Predictions of a model fitted to DFT (not calculations):

When CdSe/Cd0.25Mg0.75Te on InAs(001) is calculated with ML-HSE06+SOC (remark: this method failed a lab check), the conduction band discontinuity ΔEc (positive if higher in Cd0.25Mg0.75Te) is 1.47 eV.

When Zn0.375Hg0.625Se/AlSb, (001) orientation, at the in-plane lattice constant of In0.75Al0.25As is calculated with ML-HSE06+SOC (remark: this method failed a lab check), the conduction band discontinuity ΔEc (positive if higher in AlSb) is 1.46 eV.

We ran ML-HSE06+SOC on Al0.875In0.125N/Mg0.1875Cd0.25Zn0.5625O, (10−10) orientation, at the in-plane lattice constant of In0.125Ga0.875N (remark: this method failed a lab check) and found that its conduction band discontinuity ΔEc (positive if higher in Mg0.1875Cd0.25Zn0.5625O) is -1.12 eV.

We ran ML-HSE06+SOC on Ga0.125In0.875As/InSb0.1875As0.8125, (001) orientation, at the in-plane lattice constant of AlAs (remark: this method failed a lab check) and found that its conduction band discontinuity ΔEc (positive if higher in InAs0.8125Sb0.1875) is 0.02 eV.